Task: estimate the ML-DFT-r2SCAN result for amorphous Ta-Sc-Mg-O-N (cation ratio Ta:Sc:Mg = 86:8:6, N/(N+O) = 0.39) (remark: a learned potential made the glass).
Answer: estimated gap with tail states 2.50 eV

Task: estimate the ML-DFT-r2SCAN result for amorphous Al48La23Ta19Se10 oxide (remark: a learned potential made the glass).
Answer: estimated gap with tail states 3.89 eV

Q: What does ML-r2SCAN+D3 give for amorphous Sb8Si7Se85 (remark: a learned potential made the glass)?
A: The estimated E<sub>g</sub> excluding tail states is 1.49 eV.

Task: estimate the ML-DFT-r2SCAN result for amorphous Si-Al-Sc-Ti-O-N (cation ratio Si:Al:Sc:Ti = 38:35:15:12, N/(N+O) = 0.06) (remark: a learned potential made the glass).
Answer: estimated gap with tail states 2.86 eV

Q: What does ML-r2SCAN+D3 give for amorphous Ga–Si–Te–S (9 at.% Ga, 6 at.% Si, 69 at.% Te and 16 at.% S) (remark: a learned potential made the glass)?
A: The estimated E<sub>g</sub> excluding tail states is 1.01 eV.

Task: estimate the ML-r2SCAN+D3 result for amorphous Ge–Si–Sb–Te–Se (44 at.% Ge, 5 at.% Si, 2 at.% Sb, 7 at.% Te and 42 at.% Se) (remark: a learned potential made the glass).
Answer: estimated E<sub>g</sub> excluding tail states 1.39 eV

Task: estimate the ML-r2SCAN+D3 result for amorphous Ge–As–Sb–Te–Se (9 at.% Ge, 18 at.% As, 13 at.% Sb, 53 at.% Te and 7 at.% Se) (remark: a learned potential made the glass).
Answer: estimated E<sub>g</sub> excluding tail states 1.04 eV

Q: What does ML-DFT-r2SCAN give for amorphous SiMgAlLaO<sub>x</sub> (Si:Mg:Al:La = 50:35:8:7) (remark: a learned potential made the glass)?
A: The estimated gap with tail states is 4.31 eV.

Task: estimate the ML-DFT-HSE06 result for amorphous Be47Al34Si13Ta6 oxide (remark: a learned potential made the glass).
Answer: estimated gap with tail states 5.33 eV

Task: estimate the ML-DFT-HSE06 result for amorphous Si63Sc37 oxynitride with 40% N (remark: a learned potential made the glass).
Answer: estimated gap with tail states 4.13 eV

Q: What does ML-DFT-HSE06 give for amorphous Si-Al-O-N (cation ratio Si:Al = 72:28, N/(N+O) = 0.11) (remark: a learned potential made the glass)?
A: The estimated gap with tail states is 5.14 eV.

Task: estimate the ML-DFT-HSE06 result for amorphous Ge–Sb–Se–S (4 at.% Ge, 19 at.% Sb, 36 at.% Se and 41 at.% S) (remark: a learned potential made the glass).
Answer: estimated E<sub>g</sub> excluding tail states 1.89 eV